* Hf3Mg/a-Al2O3 interface: ML-DFT-r2SCAN (remark: a learned potential made the glass) unrelaxed work of separation 2.5 J/m²
* tetragonal calcium nickel copper nitride (Ca2NiCuN) in P4/mmm, no. 123: ML-DFT-r2SCAN estimated band gap 0.0 eV
* tetragonal niobium aluminum boride (Nb3Al3B32) in P4_2/nmc, no. 137: ML-DFT-r2SCAN resistivity at 300 K 47 μΩ cm
* monolayer MoSSe (Se side down) supported on CoSi2 (110): ML-r2SCAN+rVV10 unrelaxed work of separation 0.6 J/m²